formula; space group; method; hole mass [m_e]
Ba8P5Br; I-4, No. 82; ML-r2SCAN+rVV10; 1.12
Ga2Ti2Sn2O9; Aea2, No. 41; ML-r2SCAN meta-GGA; 1.81